Ba3Rh4In2 (space group C2/m) by ML-r2SCAN => shear modulus 19.8 GPa